Estimates from a network trained on simulations (not calculations):

AsCsHfS in I4mm | ML-r2SCAN | lattice contribution to the static dielectric constant 8.3
Cd2F18MgTl6Zn3 in Pmmm | ML-r2SCAN | rate of change of the band gap with pressure -22 meV/GPa
AlU2Zn2 in P4/mbm | ML-r2SCAN | rms electron group velocity at E_F 1.97 ×10⁵ m/s
F3Li2Nb9Zn in Cmcm | ML-r2SCAN | unscreened Drude plasma frequency ħω_p 3.06 eV